Estimates from a network trained on simulations for real and hypothetical materials (not first-principles results)

When amorphous Cu₀.₆₅Sn₀.₃₅ is calculated with ML-r2SCAN with HSE06's shift (remark: a learned potential made the glass; this method failed a lab check), the predicted Tauc gap is 1.74 eV. When the (001) surface of MgTl2S4 (Imma) is calculated with ML-DFT (r2SCAN), the ionization potential is 6.25 eV.